# ML estimates

compound & method & remark & result \\
\hline
junction between La0.5Y0.5Al0.5Ga0.5O3 and BaSnO3 on LSAT(001) & an ML model of a dielectric-dependent hybrid with spin–orbit coupling & this method failed a lab check & valence band offset E_v(La0.5Y0.5Al0.5Ga0.5O3) − E_v(BaSnO3) 0.45 eV \\
junction between β-Al1.25In0.25Ga0.5O3 and β-Al1.5Ga0.5O3 on β-AlGaO3(−201) & an ML model of a dielectric-dependent hybrid with spin–orbit coupling & this method failed a lab check & valence band offset E_v(β-Al1.25In0.25Ga0.5O3) − E_v(β-Al1.5Ga0.5O3) 0.37 eV \\
junction between SrSnO3 and Ca0.5Pb0.5ZrO3 on LaScO3(001) & an ML model of a dielectric-dependent hybrid with spin–orbit coupling & this method failed a lab check & valence band offset E_v(SrSnO3) − E_v(Ca0.5Pb0.5ZrO3) -1.69 eV \\
junction between KNbO3 and Ba0.5Ca0.5Hf0.25Sn0.75O3 on AgNbO3(001) & an ML model of a dielectric-dependent hybrid with spin–orbit coupling & this method failed a lab check & valence band offset E_v(KNbO3) − E_v(Ba0.5Ca0.5Hf0.25Sn0.75O3) 0.57 eV \\